Surrogate-model predictions

surrogate r2SCAN+rVV10 run on cobalt aluminide (110)/AlInAs2(100) [zincblende (110)] (remark: this method failed a lab check: work of separation) finished: separation work = 2.09 J/m2
surrogate r2SCAN+rVV10 run on silver(001)/beryllium aluminate (101) (olivine structure) (remark: this method failed a lab check: a work of adhesion's change between two substrates) finished: ideal work of separation (W_sep) = 0.85 J/m2
surrogate r2SCAN+rVV10 run on cobalt monogermanide (100)/xenon(111) (remark: this method failed a lab check: work of separation) finished: separation work = 0.28 J/m2
surrogate r2SCAN+rVV10 run on Cu2SnTe3(010)/PtCoO2(01-12) finished: separation work = 1.21 J/m2
surrogate r2SCAN+rVV10 run on Pm-3m CsPbCl3(110) on P31c Si3N4(10-10) finished: separation work = 1.31 J/m2
surrogate r2SCAN+rVV10 run on BaPd(111)/tribarium silicate (112) (remark: this method failed a lab check: work of separation) finished: separation work = 1.01 J/m2
surrogate r2SCAN+rVV10 run on potassium iodide (100)/barium tungstate (001) finished: separation work = 0.3 J/m2
surrogate r2SCAN+rVV10 run on cobalt(0001)/Ti-terminated titanium aluminum carbide 312 (0001) (312 MAX structure) (remark: this method has passed no lab check, and failed one on pairs that react) finished: ideal work of separation (W_sep) = 4.84 J/m2
surrogate r2SCAN+rVV10 run on thorium monotelluride (110)/calcium fluoride (110) (remark: this method failed a lab check: work of separation) finished: separation work = 1.14 J/m2
surrogate r2SCAN+rVV10 run on tetragonal barium titanate (100)/ScNiBi(100) finished: separation work = 1.69 J/m2
surrogate r2SCAN+rVV10 run on AuZn(100)/Ba3P14(010) (remark: this method failed a lab check: work of separation) finished: separation work = 0.93 J/m2
surrogate r2SCAN+rVV10 run on R-3m B13C2(01-12) on Cmc21 Ca3Ti2O7(100) (remark: this method failed a lab check: work of separation) finished: separation work = 1.89 J/m2
surrogate r2SCAN+rVV10 run on HfRu(100)/lead iodide (0001) [4H polytype] (remark: this method failed a lab check: work of separation) finished: separation work = 1.22 J/m2
surrogate r2SCAN+rVV10 run on gold(110)/magnesium telluride (11-20) (remark: this method failed a lab check: work of separation) finished: separation work = 1.07 J/m2
surrogate r2SCAN+rVV10 run on sodium(100)/Ir3Ge7(100) finished: separation work = 1.4 J/m2
surrogate r2SCAN+rVV10 run on Ti3AlC(100)/boron arsenide (100) (remark: this method failed a lab check: work of separation) finished: separation work = 2.9 J/m2